compound & functional & remark & unrelaxed work of separation [J/m²] \\
\hline
CoRh electrode on HfO$_2$ & ML-DFT-r2SCAN & a learned potential made the glass & 1.85 \\
Ni$_3$W electrode on Al$_2$O$_3$ & ML-DFT-r2SCAN & a learned potential made the glass & 1.51 \\
Cr3Nb on amorphous ZrO2 & ML-DFT-r2SCAN & a learned potential made the glass & 3.29 \\
crystalline OsN electrode on ZrO$_2$, interfacial oxygen 7 nm⁻² & ML-DFT-r2SCAN & a learned potential made the glass & 3.00 \\
Tc electrode on Al$_2$O$_3$, interfacial oxygen 2 nm⁻² & ML-DFT-r2SCAN & a learned potential made the glass & 2.02 \\
crystalline AuMo electrode on Al$_2$O$_3$, interfacial oxygen 4.5 nm⁻² & ML-DFT-r2SCAN & a learned potential made the glass & 1.94 \\
Sr$_3$Pt electrode on SiO$_2$ & ML-DFT-r2SCAN & a learned potential made the glass & 2.36 \\
Sb3Pd on amorphous Al2O3 & ML-DFT-r2SCAN & a learned potential made the glass & 0.19 \\
Sr$_3$Tc electrode on HfO$_2$ & ML-DFT-r2SCAN & a learned potential made the glass & 2.61 \\
crystalline TaZrC$_2$ electrode on HfSiO$_4$, interfacial oxygen 2 nm⁻² & ML-DFT-r2SCAN & a learned potential made the glass & 2.37 \\
crystalline Zr$_3$MgC$_4$ electrode on ZrO$_2$, interfacial oxygen 2 nm⁻² & ML-DFT-r2SCAN & a learned potential made the glass & 4.11 \\
Sb$_3$Sc electrode on ZrO$_2$ & ML-DFT-r2SCAN & a learned potential made the glass & 1.75 \\